ML-r2SCAN shifted to the HSE06 gap predicts that Na6SrCeO6 in P-31c has a maximum theoretical PV efficiency for a 0.5-micrometer-thick absorber (direct absorption only) of 0.0 %.